Surrogate-model predictions for known or invented materials

1. monoclinic TlHgAs3Se6 (P21/c), neutral arsenic vacancy (V(As)): ML-r²SCAN+rVV10 vacancy-induced change in total magnetic moment 0.989 Bohr magnetons
2. monoclinic Ba3Al2(PO4)4 (P21/c), neutral oxygen vacancy (V(O)): ML-HSE06 vacancy-induced change in total magnetic moment 0.005 Bohr magnetons
3. triclinic Sm2Ge2O7 (P1), neutral oxygen vacancy (V(O)): ML-r2SCAN (remark: 4f moments left out) vacancy-induced change in total magnetic moment 0.000 Bohr magnetons
4. BaPtPb (Pnma), neutral Ba vacancy: ML-r2SCAN vacancy-induced change in total magnetic moment -0.001 Bohr magnetons
5. cubic ScSn3 (Pm-3m), neutral scandium vacancy (V(Sc)): ML-r2SCAN vacancy-induced change in total magnetic moment 0.004 Bohr magnetons
6. orthorhombic Sc6BO6N3 (Cmcm), neutral nitrogen vacancy (V(N)): ML-r2SCAN vacancy-induced change in total magnetic moment 0.012 Bohr magnetons
7. monoclinic TmAcSe3 (P21/m), neutral selenium vacancy (V(Se)): ML-r²SCAN+D4 (remark: 4f moments left out) vacancy-induced change in total magnetic moment 0.005 Bohr magnetons
8. trigonal Y4Ag9Se2 (P-3), neutral yttrium vacancy (V(Y)): ML-r2SCAN vacancy-induced change in total magnetic moment 0.001 Bohr magnetons
9. GeTa2O7 (Ibam), neutral O vacancy: ML-HSE06 vacancy-induced change in total magnetic moment 0.001 Bohr magnetons
10. monoclinic Ca2NiNb2O8 (C2/c), neutral oxygen vacancy (V(O)): ML-r2SCAN vacancy-induced change in total magnetic moment 0.000 Bohr magnetons
11. orthorhombic BaPd2Ag2 (Fddd), neutral barium vacancy (V(Ba)): ML-r²SCAN+rVV10 vacancy-induced change in total magnetic moment 0.000 Bohr magnetons
12. rhombohedral Ca4GeSi (R-3m), neutral calcium vacancy (V(Ca)): ML-r2SCAN vacancy-induced change in total magnetic moment 0.016 Bohr magnetons
13. Ca2BiAlO6 (Fm-3m), neutral O vacancy: ML-r2SCAN vacancy-induced change in total magnetic moment -0.001 Bohr magnetons
14. tetragonal ScHfGe (P4/nmm), neutral hafnium vacancy (V(Hf)): ML-r2SCAN vacancy-induced change in total magnetic moment 0.000 Bohr magnetons
15. YSc2Pt3 (P4/mmm), neutral Y vacancy: ML-r2SCAN vacancy-induced change in total magnetic moment -0.001 Bohr magnetons
16. In2SbAu3I8 (C2/c), neutral I vacancy: ML-r²SCAN+rVV10 vacancy-induced change in total magnetic moment 0.978 Bohr magnetons
17. trigonal Co7Pd2 (P-31m), neutral palladium vacancy (V(Pd)): ML-r2SCAN vacancy-induced change in total magnetic moment 0.139 Bohr magnetons
18. Sr3Mg4BeZn4O12 (Cmmm), neutral O vacancy: ML-r2SCAN vacancy-induced change in total magnetic moment 0.001 Bohr magnetons
19. BaMgPd (Cmcm), neutral Mg vacancy: ML-r2SCAN vacancy-induced change in total magnetic moment 0.003 Bohr magnetons
20. rhombohedral Hf3MgPt2 (R-3), neutral magnesium vacancy (V(Mg)): ML-r2SCAN vacancy-induced change in total magnetic moment 0.005 Bohr magnetons
21. monoclinic ZrSi2O6 (C2/c), neutral oxygen vacancy (V(O)): ML-r2SCAN vacancy-induced change in total magnetic moment -0.001 Bohr magnetons
22. trigonal CsSc3TlSn3RuAu (P3m1), neutral tin vacancy (V(Sn)): ML-r2SCAN vacancy-induced change in total magnetic moment 0.001 Bohr magnetons
23. orthorhombic Ca4SnSe2S3 (Imm2), neutral selenium vacancy (V(Se)): ML-r2SCAN vacancy-induced change in total magnetic moment 0.002 Bohr magnetons
24. tetragonal LiRa2BiSe (P4/nmm), neutral selenium vacancy (V(Se)): ML-r2SCAN vacancy-induced change in total magnetic moment 0.005 Bohr magnetons